compound, symmetry, case, theory, remark, E_vac − E_VBM [eV]
Ca5Ga6O14, P21/c, "(11-1) surface, from the bulk band edges", ML-DFT-r2SCAN, -, 6.3
SrGa2SiO3N2, P2_12_12_1, "(011) slab, from the bulk band edges", ML-DFT-r2SCAN, -, 5.8
Mg2InVN4, Pmn21, "(100) surface, from the bulk band edges", ML-DFT-r2SCAN, -, 5.1
VAgSO6, P2_12_12_1, "(001) slab, from the bulk band edges", ML-DFT-HSE06, -, 8.5
InOsO4, I41md, "(100) surface, from the bulk band edges", ML-DFT-r2SCAN, -, 6.1
Ni7Al2O10, Pmma, "(001) slab, from the bulk band edges", ML-r2SCAN+U, -, 5.4
IrPO3F, P2_1/c, "(121) slab, from the bulk band edges", ML-r2SCAN+rVV10, -, 6.6
K2PbTeO6, R3, "(2-1-13) surface, from the bulk band edges", ML-DFT-HSE06, -, 7.3
Cu2BeSiTe2Se2, Fmm2, "(010) surface, from the bulk band edges", ML-DFT-r2SCAN, -, 4.9
perovskite HoGaO3, -, "(100) slab, from the bulk band edges", ML-DFT-HSE06, 4f levels left out, 7.8
SrNiPdO4, Imma, "(101) slab, from the bulk band edges", ML-r2SCAN+U, -, 2.5
germanium dioxide, P3_221, "(01-11) slab, from the bulk band edges", ML-DFT-r2SCAN, -, 9.3
CaO2, Pna21, "(100) surface, from the bulk band edges", ML-DFT-HSE06, -, 5.5
BaMgTa2O7, P4_2/mmc, "(103) slab, from the bulk band edges", ML-DFT-r2SCAN, -, 6.5
AlBSe3, Pna2_1, "(120) slab, from the bulk band edges", ML-DFT-HSE06, -, 6.6
YInS3, P2_1/m, "(101) slab, from the bulk band edges", ML-DFT-HSE06, -, 6.9
SrCa2Cu9Ge12O36, P1, "(11-1) slab, from the bulk band edges", ML-DFT-r2SCAN, -, 6.4
RbBaAsPF12, P1, "(110) slab, from the bulk band edges", ML-DFT-HSE06, -, 8.9
Ge2WO5, P-1, "(001) slab, from the bulk band edges", ML-DFT-HSE06, -, 6.2
CaNbO2N, P21/c, "(102) surface, from the bulk band edges", ML-DFT-HSE06, -, 5.8
Rb3La3US8, R-3m, "(10-11) slab, from the bulk band edges", ML-DFT-HSE06, -, 4.5
aluminum selenide, R-3c, "(11-20) slab, from the bulk band edges", ML-DFT-r2SCAN, -, 6.4
Ga2SbTe4, P4/nnc, "(110) slab, from the bulk band edges", ML-DFT-HSE06, -, 5.0
Ba5Er2Al2ZrO13, P63/mmc, "(0001) surface, from the bulk band edges", ML-DFT-HSE06, 4f levels left out, 5.5
Al3Si2Sb2P, I-4m2, "(112) slab, from the bulk band edges", ML-DFT-HSE06, -, 5.2
Fr2RbTaTe4, I-42m, "(001) slab, from the bulk band edges", ML-DFT-HSE06, -, 4.5
Cs2Mg3Br8, C2/m, "(100) slab, from the bulk band edges", ML-DFT-HSE06, -, 5.9
NaLiGe4O9, Pca21, "(121) surface, from the bulk band edges", ML-DFT-HSE06, -, 8.9
CaFe5O7, P2_1/m, "(100) slab, from the bulk band edges", ML-DFT-r2SCAN, -, 3.7
CoP2, P21/c, "(001) surface, from the bulk band edges", ML-DFT-HSE06, -, 5.6
CsCdBr3, Pnma, "(001) surface, from the bulk band edges", ML-DFT-HSE06, -, 7.2
Sr2ZnMoO6, C2/m, "(112) slab, from the bulk band edges", ML-DFT-r2SCAN, -, 6.6